Values estimated by a neural network for known or invented materials (not calculations):

Within ML-r²SCAN, the Hf-Mn-Co compound HfMn3Co4 [Im-3m, No. 229] is found to have an absorptive part of the interband relative permittivity at 3 eV of 23.3.
Within ML-r²SCAN, La2InRh2 [Cmce] is found to have an absorptive part of the interband relative permittivity at 3 eV of 15.1.
HgCu3S3 (mercury copper sulfide) [P63/m, No. 176] was studied in ML-r²SCAN+rVV10, where its absorptive part of the interband relative permittivity at 3 eV equals 2.88.
Na8Ti4V8S21O3 [C2/m, No. 12] was studied in ML-r²SCAN, where its absorptive part of the interband relative permittivity at 3 eV equals 5.26.
the Pd-Ag-Zn compound Pd3Ag2Zn4 [C2/m, No. 12] was studied in ML-r²SCAN, where its absorptive part of the interband relative permittivity at 3 eV equals 7.02.
MgIn2Si2 (magnesium indium silicide) [I4/mmm, No. 139] was studied in ML-r²SCAN, where its absorptive part of the interband relative permittivity at 3 eV equals 23.5.
Within ML-r²SCAN, Mg3Pd4As4 (magnesium palladium arsenide) [Pmmm, No. 47] is found to have an absorptive part of the interband relative permittivity at 3 eV of 11.4.
Within ML-r²SCAN, the Sc-V-Zn compound ScV2Zn2 [P4/mbm, No. 127] is found to have an absorptive part of the interband relative permittivity at 3 eV of 13.9.
Within ML-r²SCAN, the Mg-Ni-Ag compound Mg2Ni8Ag [C2/m, No. 12] is found to have an absorptive part of the interband relative permittivity at 3 eV of 9.5.
Hf3Co2Sn [P4/mmm] was studied in ML-r²SCAN, where its absorptive part of the interband relative permittivity at 3 eV equals 19.2.
the Ca-Ga-Mg compound Ca2Ga2Mg15 [R-3m, No. 166] was studied in ML-r²SCAN, where its absorptive part of the interband relative permittivity at 3 eV equals 5.33.
Y4Co2AuZn [R-3m] was studied in ML-r²SCAN, where its absorptive part of the interband relative permittivity at 3 eV equals 9.8.